{"compound": "ScOsU2", "space_group": "Pnma", "method": "ML-DFT-r2SCAN", "reflectance at 650 nm [%]": 59.9}
{"compound": "Nb3TiC4", "space_group": "#166", "method": "ML-DFT-r2SCAN", "Pugh's ductility index (B/G)": 1.42}
{"compound": "ordered Sr0.5Ba0.5MgF4", "space_group": "#82", "method": "ML-DFT-r2SCAN", "energy separation ΔE to the next valence band [eV]": 0.002}
{"compound": "GdP", "space_group": "#216", "method": "ML-DFT-r2SCAN", "lattice vibrational free energy at 298 K [meV per atom]": -25}
{"compound": "Rb3Ag(SCN)4", "space_group": "P21/c", "method": "ML-r2SCAN shifted to the HSE06 gap", "optical absorption edge at 10 μm⁻¹ (direct transitions only) [eV]": 5.22}
{"compound": "RbCd2AlS4", "space_group": "I-42m", "system": "at 300 K", "method": "ML-DFT-r2SCAN", "phonon frequency at which cumulative κ_lat reaches 50% of the total [cm^-1]": 30.4}
{"compound": "Ta3K2Cl9", "space_group": "#12", "method": "ML-r2SCAN+rVV10 shifted to the HSE06 gap", "optical absorption edge at 10 μm⁻¹ (direct transitions only) [eV]": 2.19}
{"compound": "AlIBr6", "space_group": "#4", "system": "substitutional S impurity at the Br site (SBr)", "method": "ML-DD-RSH-CAM", "remark": "further charges may be stable", "(0/-) defect level below the bottom of the conduction band [eV]": 1.67}